| Crystal | Functional | Remark | Density [g/cm³] |
|---|---|---|---|
| amorphous Co79Al13Zr8 | ML-r2SCAN meta-GGA | a learned potential made the glass | 7.84 |
| amorphous Al62La24Ta14 | ML-r2SCAN meta-GGA | a learned potential made the glass | 5.81 |
| amorphous Sb8Te92 | ML-r2SCAN+rVV10 | a learned potential made the glass | 5.82 |
| amorphous Ga71Hf20Pd9 oxide | ML-r2SCAN+rVV10 | a learned potential made the glass | 6.33 |
| amorphous Bi65S27Zn8 oxide | ML-r2SCAN+rVV10 | a learned potential made the glass | 7.08 |
| amorphous (In2O3)0.764(Ga2O3)0.123(SnO2)0.113 | ML-r2SCAN+rVV10 | a learned potential made the glass | 6.71 |
| amorphous Co64B36 | ML-r2SCAN meta-GGA | a learned potential made the glass | 7.89 |
| amorphous Al0.59Si0.2Zr0.14B0.07O0.668N0.668 | ML-r2SCAN+rVV10 | a learned potential made the glass | 3.45 |
| amorphous Ga4Ge25Te57S14 | ML-r2SCAN+rVV10 | a learned potential made the glass | 5.00 |
| amorphous (Ta2O5)0.418(TiO2)0.468(GeO2)0.113 | ML-r2SCAN+rVV10 | a learned potential made the glass | 6.31 |
| amorphous Ag81Al19 oxynitride with 60% N | ML-r2SCAN+rVV10 | a learned potential made the glass | 6.96 |
| amorphous Nb27Ag10Te58Se5 | ML-r2SCAN+rVV10 | a learned potential made the glass | 6.14 |
| amorphous Mo37Zr30Cu16N17 | ML-r2SCAN meta-GGA | a learned potential made the glass | 8.04 |
| amorphous Ge17In16Se42Te25 | ML-r2SCAN+rVV10 | a learned potential made the glass | 5.15 |
| amorphous Si90Ca10 oxynitride with 52% N | ML-r2SCAN+rVV10 | a learned potential made the glass | 2.77 |
| amorphous Ge45P9Te11S35 | ML-r2SCAN+rVV10 | a learned potential made the glass | 4.02 |